Rough figures, taken from calculations and perturbed at random

{"formula": "zinc-blende ZnS", "sg": "F-43m", "case": "vacancy of S next to interstitial H", "xc": "approximate HSE06", "binding energy (positive if they attract) (v_S(0) + H_i(-1) → v_S–H_i(-1)) [eV]": 1.4}
{"formula": "diamond cubic Si", "sg": "Fd-3m", "case": "Au on Si's site next to N on Si's site", "xc": "approximate HSE06", "binding energy (positive if they attract) (Au_Si(-1) + N_Si(0) → Au_Si–N_Si(-1)) [eV]": 1.36}
{"formula": "MgO", "sg": "Fm-3m", "case": "F on O's site next to Sc on Mg's site", "xc": "approximate HSE06", "binding energy (positive if they attract) (between neutral defects) [eV]": -0.2}
{"formula": "zinc-blende SiGe", "sg": "F-43m", "case": "C on Si's site next to Ga on Si's site, an ordered alloy", "xc": "approximate HSE06", "remark": "C_Si–Ga_Si(-1) can rearrange into a lower defect; C_Si(0) can rearrange into a lower defect", "binding energy (positive if they attract) (between neutral defects) [eV]": -0.24}
{"formula": "HfZrO₄", "sg": "Pc, no. 7", "case": "H–H complex (Hᵢ–Hᵢ), an ordered alloy", "xc": "approximate HSE06", "binding energy (positive if they attract) (H_i(+1) + H_i(+1) → H_i–H_i(+2)) [eV]": -0.28}
{"formula": "cubic diamond (C)", "case": "N–As complex (N(C)–As(C))", "xc": "approximate HSE06", "binding energy (positive if they attract) (Fermi level at the valence band's top) [eV]": -0.68}
{"formula": "monoclinic HfO₂", "case": "S–C complex (S(O)–C(O))", "xc": "approximate HSE06", "remark": "C_O–S_O(+6) may not be converged; the host may rearrange around C_O(+6); C_O(+6) may not be converged; a level of C_O–S_O may be missing", "binding energy (positive if they attract) (C_O(+6) + S_O(0) → C_O–S_O(+6)) [eV]": 1.91}
{"formula": "4H-SiC", "case": "vacancy–B complex (Vac(Si)–B(C))", "xc": "approximate HSE06", "remark": "B_C–v_Si(0) can rearrange into a lower defect; B_C–v_Si can rearrange into a lower defect; v_Si can rearrange into a lower defect", "binding energy (positive if they attract) (B_C(0) + v_Si(0) → B_C–v_Si(0)) [eV]": 1.85}
{"formula": "monoclinic Ga₂O₃", "case": "vacancy–Ca complex (Vac(Ga)–Ca(Ga))", "xc": "approximate HSE06", "remark": "Ca_Ga–v_Ga(-4) may not be converged; Ca_Ga–v_Ga can rearrange into a lower defect; v_Ga can rearrange into a lower defect", "binding energy (positive if they attract) (Ca_Ga(-1) + v_Ga(-3) → Ca_Ga–v_Ga(-4)) [eV]": -0.73}
{"formula": "2H-WS2", "sg": "P63/mmc", "case": "Cl on S's site next to Cl on S's site", "xc": "approximate HSE06", "binding energy (positive if they attract) (Fermi level at the conduction band's bottom) [eV]": 0.58}
{"formula": "wurtzite GaN", "case": "Ge–F complex (Ge(Ga)–F(N))", "xc": "approximate HSE06", "binding energy (positive if they attract) (between neutral defects) [eV]": 0.61}